the Ba-Ga-Sn compound Ba$_3$Ga$_4$Sn$_7$ in C2/m was studied in ML-DFT-r2SCAN, where its interband ε$_2$ at 5 eV equals 4.71.
Within ML-DFT-r2SCAN, Zr5Ta5Si6 in C2221 is found to have an interband ε$_2$ at 5 eV of 10.5.
Within ML-DFT-r2SCAN, the La-Al-Tl-Cu compound La$_3$Al$_4$Tl$_2$Cu$_3$ in P$\bar{3}$m1 is found to have an interband ε$_2$ at 5 eV of 7.66.
Within ML-DFT-r2SCAN, Zr5Te in C2/m is found to have an interband ε$_2$ at 5 eV of 8.8.